Approximate values from a learned model for materials that may not exist (not simulated directly)

Calculations on Y at infinite dilution in P in R-3m with ML-r²SCAN+rVV10 yield a heat of solution with respect to the pure elemental solute of -1.09 eV.
With ML-r²SCAN+rVV10, we obtain for trigonal Sm2O2S(01-11) with a hexagonal NbSe2(0001) overlayer (remark: this method failed a lab check) an ideal work of separation of 0.47 J/m^2.
Calculations on Co3TaO6 in P-421m with ML-r²SCAN+U yield a m_h of 6.7 m_0.
With ML-DFT-r2SCAN, we obtain for Sc6CoAs2 in P-62m an unscreened plasma frequency of 1.94 eV.